Calculated results with some random noise added

crystal & space group & case & method & remark & result \\
\hline
ZnGaInO$_{4}$ & P2/m & Ga vacancy paired with W incorporated on the In sublattice (V$_{Ga}$–W$_{In}$), atomically ordered alloy & approximate HSE & W_In–v_Ga can rearrange into a lower defect; W_In(+3) may not be converged; the host may rearrange around v_Ga(0); v_Ga can rearrange into a lower defect & complex binding energy (energy cost of separating the pair) for E$_{F}$ at the VBM -0.23 eV \\
α-quartz SiO$_{2}$ & - & C incorporated on the O sublattice paired with As incorporated on the Si sublattice (C$_{O}$–As$_{Si}$) & approximate HSE & As_Si–C_O(+1) can rearrange into a lower defect; As_Si–C_O can rearrange into a lower defect; the host may rearrange around As_Si–C_O(+2) & (2+/+) CTL above the VBM 0.66 eV \\
ordered Hf$_{0.5}$Zr$_{0.5}$O$_{2}$ & Pc & Ti incorporated on the Hf sublattice paired with Mg incorporated on the Hf sublattice (Ti$_{Hf}$–Mg$_{Hf}$), atomically ordered alloy & approximate HSE & - & complex binding energy (energy cost of separating the pair) for Mg$_{Hf}^{2-}$ + Ti$_{Hf}^{0}$ ⇌ (Mg$_{Hf}$-Ti$_{Hf}$)$^{2-}$ 0.27 eV \\
HfO2 & Pca21 & C on O's site next to La on Hf's site & approximate HSE & - & complex binding energy (energy cost of separating the pair) for neutral pair from neutral constituents 2.9 eV \\
GeO2 & P3121 & La migration by the interstitial mechanism, α-quartz, charge +3 & approximate r²SCAN & - & barrier to migration in the [0 0 1] direction 0.02 eV \\
beta-Si$_{3}$N$_{4}$ & - & Ti incorporated on the Si sublattice paired with P incorporated on the Si sublattice (Ti$_{Si}$–P$_{Si}$) & approximate HSE & - & complex binding energy (energy cost of separating the pair) for P$_{Si}^{+}$ + Ti$_{Si}^{0}$ ⇌ (P$_{Si}$-Ti$_{Si}$)$^{+}$ 0.19 eV \\
wurtzite GaN & P6$_{3}$mc & Mn incorporated on the Ga sublattice paired with Al incorporated on the Ga sublattice (Mn$_{Ga}$–Al$_{Ga}$) & approximate HSE & - & (0/-) CTL above the VBM 1.61 eV \\
SiC & P63mc & Bi migration by the vacancy mechanism, 4H, on Si's site, paired with a vacancy of Si, charge +1, unpaired electrons: 2 & approximate r²SCAN & - & barrier to migration along the (0 0 1) plane 6.38 eV \\
monoclinic ZrO2 & P21/c & C on O's site next to F on O's site & approximate HSE & - & (5+/-) CTL above the VBM 2.64 eV \\
zircon-type ZrSiO$_{4}$ & I4$_{1}$/amd & diffusion of interstitial B, q=-1 & approximate r²SCAN & - & migration barrier in all three dimensions 1.02 eV \\
alpha-Al$_{2}$O$_{3}$ & - & O vacancy paired with Y incorporated on the Al sublattice (V$_{O}$–Y$_{Al}$) & approximate HSE & - & complex binding energy (energy cost of separating the pair) for Y$_{Al}^{0}$ + V$_{O}^{+}$ ⇌ (Y$_{Al}$-V$_{O}$)$^{+}$ 0.92 eV \\
zinc-blende GaAs & F-43m & Be on Ga's site next to Be on Ga's site & approximate HSE & - & complex binding energy (energy cost of separating the pair) for Be$_{Ga}^{-}$ + Be$_{Ga}^{-}$ ⇌ (Be$_{Ga}$-Be$_{Ga}$)$^{2-}$ 0.04 eV \\
orthorhombic Si$_{2}$N$_{2}$O & Cmc2$_{1}$ & diffusion of interstitial Mn, q=0, unpaired electrons: 3 & approximate HSE & In HSE06 the form with 5 unpaired electrons is 0.12 eV lower, and its own barrier is 0.47 eV & barrier to migration in the [0 0 1] direction 0.25 eV \\
C-type Sc$_{2}$O$_{3}$ & - & Sc vacancy paired with N incorporated on the O sublattice (V$_{Sc}$–N$_{O}$) & approximate HSE & - & complex binding energy (energy cost of separating the pair) for N$_{O}^{2+}$ + V$_{Sc}^{0}$ ⇌ (N$_{O}$-V$_{Sc}$)$^{2+}$ 5.33 eV \\
2H-MoS$_{2}$ & - & P incorporated on the S sublattice paired with F incorporated on the S sublattice (P$_{S}$–F$_{S}$) & approximate HSE & - & complex binding energy (energy cost of separating the pair) for E$_{F}$ at midgap 0.72 eV \\
wurtzite AlN & P6$_{3}$mc & C incorporated on the N sublattice paired with Be incorporated on the Al sublattice (C$_{N}$–Be$_{Al}$) & approximate HSE & Be_Al–C_N(+4) may not be converged & (4+/0) CTL above the VBM 0.74 eV \\